trigonal Ti₆Pb₂N in P3̄m1, #164 was studied in ML-r2SCAN, where its ε2^inter(5 eV) equals 10.1.